Estimates for ideal, clean interfaces

Within estimated r2SCAN+rVV10, an YPt₃(111) [Pm-3m]/Cu(110) [Fm-3m] junction is found to have an ideal work of separation of 3.39 J/m2.

Within estimated r2SCAN+rVV10, a ZnSe₂(100) [Pa-3]/FeGa₃(001) [P4₂/mnm] junction is found to have an ideal work of separation of 2.35 J/m2.

Within estimated r2SCAN+rVV10, a Pt(111) [Fm-3m]/GdScO₃(110) [Pnma] junction (remark: this method failed a lab check: work of separation) is found to have an ideal work of separation of 1.48 J/m2.

an YSi(010) [Cmcm]/TiGe₂(001) [Fddd] junction was studied in estimated r2SCAN+rVV10, where its ideal work of separation equals 2.18 J/m2.